Values estimated by a neural network for real and hypothetical materials:

Re₂Te₃ in P2₁/m, No. 11 was studied in ML-HSE06, where its predicted E_gap equals 0.00 eV.
LiAu₂Fe₂(101) in P4/nmm, No. 129 was studied in ML-RPBE, where its ΔE_H (RPBE) equals -0.22 eV.
Within ML-r²SCAN, amorphous Fe78Ti14Si8 (remark: a learned potential made the glass) is found to have a material density of 6.94 g/cm3.
C13H9CdN5S5 in P-1 was studied in ML-r²SCAN+rVV10, where its mh* equals 7.7 m_e.
A dilute Mn dopant in Mo was studied in ML-r²SCAN, where its solution enthalpy referenced to the pure solute element equals 0.24 eV.
Cd vacancy in CdInSbTe in R3m was studied in ML-r²SCAN with HSE06 band edges (remark: further charges may be stable), where its E(0/−1) - E_VBM equals 0.10 eV.
Within ML-r²SCAN, Ca₃Y(CN₂)₂F₅ in Cm, No. 8 is found to have a r2SCAN-calculated ε_inf of 2.93.
Within ML-HSE06, Hf₆Zr₅Cu₄C₂N₂ in P-6c2, No. 188 is found to have a predicted E_gap of 0.00 eV.
A neutral S vacancy in Au2Al2SeS3 in C2 (S-rich) was studied in ML-r²SCAN+rVV10, where its energy of formation equals 2.55 eV.
Within ML-r²SCAN, Ti₃Pt₅/GaN(000-1) is found to have an interface energy E_int of 1.50 J/m².
TiAl₃/InGaP₂(001) was studied in ML-r²SCAN with HSE06 band edges (remark: this method failed a lab check), where its Schottky barrier height for electrons equals 0.64 eV.
Ba3CoBiIO8 in P63/mmc was studied in ML-r²SCAN, where its predicted E_gap equals 0.82 eV.